Compound & Space group & System & Functional & Result \\
\hline
spinel Al$_2$ZnS$_4$ (310) & - & - & an ML model of the study of adsorption in HSE06 (starting from r2SCAN+rVV10's structures) & adsorption energy of CO by HSE06 -0.55 eV \\
cubic Ni$_3$Li (221) & Pm$\bar{3}$m & - & ML-r2SCAN meta-GGA & adsorption energy of S by r2SCAN -2.82 eV \\
monoclinic Co$_3$ScB$_4$ (012) & Pm & - & an ML model of the study of adsorption in HSE06+D4 (starting from r2SCAN's structures) & adsorption energy of H by HSE06+D4 -0.92 eV \\
tetragonal Pt$_4$WV (001) & P4/mmm & - & an ML model of the study of adsorption in HSE06+D4 (starting from r2SCAN's structures) & adsorption energy of Cl by HSE06+D4 -0.87 eV \\
hexagonal SnMg$_2$ (11$\bar{2}$8) & P6$_3$/mmc & - & ML-RPBE & adsorption energy of Cl by RPBE -1.83 eV \\
LaMg24ScIr4 & Cm & (20-1) surface & ML-RPBE & adsorption energy of O by RPBE -2.09 eV \\
tetragonal MoTaC (001) & P4/nmm & - & ML-r2SCAN meta-GGA & adsorption energy of N by r2SCAN -0.01 eV \\
orthorhombic Co$_5$Cr$_6$ (010) & Ibam & - & ML-r2SCAN meta-GGA & adsorption energy of OH by r2SCAN -1.49 eV \\
Sn2ZrHfO6 & I4mm & (001) surface & an ML model of the study of adsorption in HSE06 (starting from r2SCAN's structures) & adsorption energy of H2O by HSE06 -0.56 eV \\
rhombohedral NdBO$_3$ (11$\bar{2}$0) & R$\bar{3}$c & - & ML-RPBE & adsorption energy of H by RPBE 1.50 eV \\
tetragonal Ga$_3$ZnY (110) & I4mm & - & an ML model of the study of adsorption in HSE06 (starting from r2SCAN's structures) & adsorption energy of O by HSE06 -0.88 eV \\
tetragonal CoPd$_6$Be$_2$ (113) & P4/mmm & - & ML-r2SCAN meta-GGA & adsorption energy of CO by r2SCAN -1.76 eV \\
orthorhombic PdErSi (211) & Pmmn & - & ML-r2SCAN meta-GGA & adsorption energy of NH2 by r2SCAN -1.36 eV \\
tetragonal Al$_2$Dy$_3$ (310) & P4$_2$/mnm & - & ML-RPBE & adsorption energy of N by RPBE -2.55 eV \\
orthorhombic PtCo$_7$B$_8$Br (001) & Pmmn & - & an ML model of the study of adsorption in HSE06+D4 (starting from r2SCAN's structures) & adsorption energy of H by HSE06+D4 -0.66 eV \\
monoclinic NiCoB$_2$ (210) & P2$_1$/m & - & ML-RPBE & adsorption energy of N by RPBE -0.11 eV \\